# Estimates from a network trained on simulations for known or invented materials

ML-r²SCAN shifted to the HSE06 gap run on triclinic Ag₂BiScSe₄ (P-1) finished: onset of direct absorption at 10 per μm = 2.07 eV
ML-r²SCAN shifted to the HSE06 gap run on triclinic Sr₆Mg₃Ti₆Te₁₄O₇ (P-1) finished: onset of direct absorption at 10 per μm = 1.64 eV
ML-r²SCAN+rVV10 shifted to the HSE06 gap run on AsOCl3 (Pnma) finished: onset of direct absorption at 10 per μm = 5.06 eV
ML-r²SCAN+rVV10 shifted to the HSE06 gap run on tetragonal K₂TeBr₄ (I4/mmm) finished: onset of direct absorption at 10 per μm = 3.47 eV
ML-r²SCAN shifted to the HSE06 gap run on trigonal LiBe₂NOF₆ (P3₁21) finished: onset of direct absorption at 10 per μm = 5.43 eV
ML-r²SCAN shifted to the HSE06 gap run on monoclinic K₂Li₂Ag₄PtO₆ (P2₁/c) finished: onset of direct absorption at 10 per μm = 3.30 eV
ML-r²SCAN shifted to the HSE06 gap run on orthorhombic Na₅FeRePN₃ (Pbcm) finished: onset of direct absorption at 10 per μm = 2.04 eV
ML-r²SCAN+rVV10 shifted to the HSE06 gap run on NaReSiO6 (P2/c) finished: onset of direct absorption at 10 per μm = 4.37 eV
ML-r²SCAN+rVV10 shifted to the HSE06 gap run on Ti2Nb14SnCl28O27 (I-42m) finished: onset of direct absorption at 10 per μm = 3.76 eV
ML-r²SCAN shifted to the HSE06 gap run on trigonal RbLiPdF₆ (P312) finished: onset of direct absorption at 10 per μm = 5.33 eV
ML-r²SCAN shifted to the HSE06 gap with spin–orbit coupling run on orthorhombic Dy₈ZrAg₂Te₅Se₁₀ (Pmmm) finished: onset of direct absorption at 10 per μm = 2.16 eV
ML-r²SCAN+rVV10 shifted to the HSE06 gap run on B13H11O5 (P-1) finished: onset of direct absorption at 10 per μm = 5.54 eV
ML-r²SCAN+rVV10 shifted to the HSE06 gap run on orthorhombic CsRbK₂HfO₄ (Ima2) finished: onset of direct absorption at 10 per μm = 5.81 eV
ML-r²SCAN shifted to the HSE06 gap run on Rb2KYF6 (P21/c) finished: onset of direct absorption at 10 per μm = 9.65 eV
ML-r²SCAN shifted to the HSE06 gap run on SrCo2O4 (P4122) finished: onset of direct absorption at 10 per μm = 3.14 eV
ML-r²SCAN shifted to the HSE06 gap run on orthorhombic Al₅Ge₇As₁₁ (Pnnm) finished: onset of direct absorption at 10 per μm = 2.27 eV
ML-r²SCAN+rVV10 shifted to the HSE06 gap run on USbSe4 (C2/m) finished: onset of direct absorption at 10 per μm = 1.85 eV
ML-r²SCAN shifted to the HSE06 gap with spin–orbit coupling run on CsRb2TaTe4 (P21/c) finished: onset of direct absorption at 10 per μm = 2.39 eV
ML-r²SCAN+U shifted to the HSE06 gap run on triclinic NaCuNiF₆ (P-1) finished: onset of direct absorption at 10 per μm = 2.58 eV
ML-r²SCAN shifted to the HSE06 gap run on trigonal Ba₃Y₂MoO₉ (P-3m1) finished: onset of direct absorption at 10 per μm = 3.92 eV
ML-r²SCAN shifted to the HSE06 gap run on trigonal MgNb₄NiO₁₂ (P-31m) finished: onset of direct absorption at 10 per μm = 4.71 eV
ML-r²SCAN shifted to the HSE06 gap run on trigonal RbSc(SeO₄)₂ (P-3) finished: onset of direct absorption at 10 per μm = 6.60 eV
ML-r²SCAN shifted to the HSE06 gap run on trigonal HgVIO₆ (P312) finished: onset of direct absorption at 10 per μm = 2.67 eV
ML-r²SCAN+rVV10 shifted to the HSE06 gap run on Rb7HfP7Se8S16 (C2/m) finished: onset of direct absorption at 10 per μm = 3.47 eV